## amorphous Co0.76W0.24
ML-DFT (r2SCAN) results
remark: a learned potential made the glass
mass density ρm: 12.3 g/cm³

## ErRh3Si2 (P63/mmc)
ML-DFT (r2SCAN) results
Drude plasma frequency: 4.7 eV